Q: What does ML-r²SCAN give for the (001) surface of Y3Sb2Se (Immm)?
A: The surface energy per unit area is 0.67 J m-2.

Task: estimate the ML-r²SCAN result for the (0001) face of hexagonal ScBO$_{3}$ (P6$_{3}$22, no. 182).
Answer: surface energy per unit area 1.23 J m-2

Task: estimate the ML-PBEsol result for the (10-1) surface of SrMgZn4Cu4 (C2/m).
Answer: surface energy per unit area 1.07 J m-2

Task: estimate the ML-r²SCAN result for the (100) face of orthorhombic CuInS$_{2}$ (Pna2$_{1}$, no. 33).
Answer: surface energy per unit area 0.51 J m-2

Task: estimate the ML-r²SCAN result for the (100) surface of La4Rh2O9 (P-1).
Answer: surface energy per unit area 0.91 J m-2

Q: What does ML-r²SCAN give for the (11$\bar{2}$0) face of trigonal Ag$_{5}$Pb$_{2}$O$_{6}$ (P$\bar{3}$1m, no. 162)?
A: The surface energy per unit area is 0.56 J m-2.

Task: estimate the ML-r²SCAN result for the (51-2) surface of BaCa2Zn9Ge3 (C2/m).
Answer: surface energy per unit area 0.83 J m-2

Task: estimate the ML-r²SCAN+rVV10 result for the (111) surface of Ge2Bi5 (P2/m).
Answer: surface energy per unit area 0.44 J m-2